Machine-learning estimates, not calculations

| formula | theory | remark | result |
|---|---|---|---|
| titanium disilicide (111) (Fddd)/dititanium nitride (210) junction | ML-r2SCAN+rVV10 | - | work of separation (WoS) 3.41 J/m² |
| platinum manganese (110)/rhodium (111) junction | ML-r2SCAN+rVV10 | - | work of separation (WoS) 4.47 J/m² |
| Pd(111) on Ti-ended Ti3SiC2(0001) (312 MAX structure) | ML-r2SCAN+rVV10 | this method has passed no lab check, and failed one on pairs that react | interfacial cleavage energy 5.64 J/m² |
| YPd3 (100)/RbLaSe2 (10-14) junction | ML-r2SCAN+rVV10 | this method failed a lab check: work of separation | work of separation (WoS) 1.26 J/m² |
| Ti2GaN (0001)/bismuth oxytelluride (103) junction | ML-r2SCAN+rVV10 | this method failed a lab check: work of separation | work of separation (WoS) 3.65 J/m² |
| Ir3Si (001)/tantalum oxynitride (100) junction | ML-r2SCAN+rVV10 | this method failed a lab check: work of separation | work of separation (WoS) 2.11 J/m² |
| HfIr3 (100)/lutetium (10-10) junction | ML-r2SCAN+rVV10 | - | work of separation (WoS) 5.76 J/m² |
| C54-structured titanium disilicide (010)/lanthanum (111) interface | ML-r2SCAN+rVV10 | this method has passed no lab check, and failed one on pairs that react | interfacial cleavage energy 2.83 J/m² |
| Pm-3m NiAl(110) on I-42d ZnSiAs2(110) | ML-r2SCAN+rVV10 | this method failed a lab check: work of separation | work of separation (WoS) 1.47 J/m² |
| AuSn (10-11)/TaNi2 (001) junction | ML-r2SCAN+rVV10 | - | work of separation (WoS) 3.38 J/m² |
| tin (100)/lead (111) junction | ML-r2SCAN+rVV10 | - | work of separation (WoS) 0.98 J/m² |
| I4/mmm Mn2Au(110) on Im-3m Ta(110) | ML-r2SCAN+rVV10 | - | work of separation (WoS) 3.87 J/m² |
| titanium nitride (100)/YCu5 (10-10) junction | ML-r2SCAN+rVV10 | - | work of separation (WoS) 1.54 J/m² |
| I4/mcm Zr2Si(101) on I-42d CuInS2(103) | ML-r2SCAN+rVV10 | this method failed a lab check: work of separation | work of separation (WoS) 2.84 J/m² |
| SrPd2 (100)/thallium chloride (110) junction | ML-r2SCAN+rVV10 | this method failed a lab check: work of separation | work of separation (WoS) 1.25 J/m² |
| Fm-3m Ni(100) on C2/m TaSb2(20-1) | ML-r2SCAN+rVV10 | - | work of separation (WoS) 2.9 J/m² |
| molybdenum mononitride (0001)/nickel (001) interface | ML-r2SCAN+rVV10 | this method has passed no lab check, and failed one on pairs that react | interfacial cleavage energy 3.9 J/m² |
| sodium (100)/magnesium silicon arsenide (110) junction | ML-r2SCAN+rVV10 | this method failed a lab check: work of separation | work of separation (WoS) 1.03 J/m² |
| R-3m KTbS2(10-14) on Fddd RuGa2(010) | ML-r2SCAN+rVV10 | - | work of separation (WoS) 1.09 J/m² |
| CoGa (110)/KErS2 (0001) junction | ML-r2SCAN+rVV10 | this method failed a lab check: work of separation | work of separation (WoS) 0.37 J/m² |
| Ni3Sn4 (001)/hafnium dihydride (101) junction | ML-r2SCAN+rVV10 | - | work of separation (WoS) 2.2 J/m² |
| Pnma Nb2C(100) on Fm-3m NaBr(100) | ML-r2SCAN+rVV10 | this method failed a lab check: work of separation | work of separation (WoS) 0.73 J/m² |
| niobium digermanide (10-11)/monoclinic zirconia (110) junction | ML-r2SCAN+rVV10 | this method failed a lab check: work of separation | work of separation (WoS) 1.23 J/m² |
| diiridium phosphide (110)/ilmenite-type calcium stannate (0001) junction | ML-r2SCAN+rVV10 | this method failed a lab check: work of separation | work of separation (WoS) 0.56 J/m² |